hexagonal Pt3Ir2In3 (#189) | ML-DFT (r2SCAN) | interband ε2 (5 eV): 8.09
tetragonal ScFeAs (#139) | ML-DFT (r2SCAN) | interband ε2 (5 eV): 9.1
cubic Y4NiAu3Pb4 (#215) | ML-DFT (r2SCAN) | interband ε2 (5 eV): 7.04
rhombohedral La6Mg14Si9Pt3Rh4 (#160) | ML-DFT (r2SCAN) | interband ε2 (5 eV): 8.17
Zn2PtAu (P21/m) | ML-DFT (r2SCAN) | interband ε2 (5 eV): 6.14
tetragonal SrAgGa3 (#107) | ML-DFT (r2SCAN) | interband ε2 (5 eV): 4.53
orthorhombic NbAuZnAl (#47) | ML-DFT (r2SCAN) | interband ε2 (5 eV): 12.4
orthorhombic Y2SiSr (#63) | ML-r²SCAN+rVV10 | interband ε2 (5 eV): 5.15